{"formula": "C2H7N4SBr", "sg": "P-1", "xc": "ML-r²SCAN+rVV10", "density [g/cm³]": 1.97}
{"formula": "CuLi2RbSe2", "sg": "I4/mmm", "xc": "ML-r²SCAN+rVV10", "density [g/cm³]": 3.84}
{"formula": "PbCa2KSe3Br", "sg": "Pmmm", "xc": "ML-r²SCAN", "density [g/cm³]": 4.53}
{"formula": "La6Y6Fe5Bi", "sg": "Immm", "xc": "ML-r²SCAN", "density [g/cm³]": 6.16}
{"formula": "SnCsP", "sg": "P3m1", "xc": "ML-r²SCAN", "density [g/cm³]": 4.55}
{"formula": "In2GdO4", "sg": "C2/m", "xc": "ML-r²SCAN", "density [g/cm³]": 7.02}
{"formula": "Cu5Sn4Sb6Pd35", "sg": "F-43m", "xc": "ML-r²SCAN", "density [g/cm³]": 10.9}
{"formula": "Al2Pt5SiB2", "sg": "P4/mbm", "xc": "ML-r²SCAN", "density [g/cm³]": 13.4}
{"formula": "VCrSiO5", "sg": "Pnma", "xc": "ML-HSE", "density [g/cm³]": 4.04}
{"formula": "Ti2O5", "sg": "I4_1/amd", "xc": "ML-r²SCAN", "density [g/cm³]": 3.51}
{"formula": "Ac8P8Pt8SO7", "sg": "P41", "xc": "ML-r²SCAN", "density [g/cm³]": 10.1}
{"formula": "AlMg2Zr", "sg": "Aea2", "xc": "ML-GGA-PBEsol", "density [g/cm³]": 3.55}